ML estimates (not simulated directly):

With ML-r2SCAN, we obtain for Bi6TaO12 (#148) a single-crystal elastic constant C11 of 121 GPa.
With ML-r2SCAN, we obtain for Ti8VCr3S16 (#160) a single-crystal elastic constant C11 of 150 GPa.
With ML-r2SCAN, we obtain for KLaTe4 (#125) a single-crystal elastic constant C11 of 73 GPa.
Calculations on Sc2Cu2In (#127) with ML-r2SCAN yield a single-crystal elastic constant C11 of 156 GPa.
Calculations on VCoS2O2 (#76) with ML-r²SCAN+U yield a single-crystal elastic constant C11 of 138 GPa.
Calculations on La6Al9Ni17Pd4 (#65) with ML-r2SCAN yield a single-crystal elastic constant C11 of 189 GPa.
Calculations on Mn5Co6PdPt4 (#119) with ML-r2SCAN yield a single-crystal elastic constant C11 of 254 GPa.
With ML-r2SCAN, we obtain for Nb3V3Pt21Rh5 (Pnma) a single-crystal elastic constant C11 of 396 GPa.
With ML-r2SCAN, we obtain for KTlPrNbO5 (P4/nmm) a single-crystal elastic constant C11 of 167 GPa.
Calculations on GeNp2Se4 (P2/m) with ML-r2SCAN yield a single-crystal elastic constant C11 of 85 GPa.
With ML-r2SCAN, we obtain for Ni2CoB2 (#127) a single-crystal elastic constant C11 of 398 GPa.
Calculations on TiZn5Ga2Ni10Au2 (Pm) with ML-r2SCAN yield a single-crystal elastic constant C11 of 269 GPa.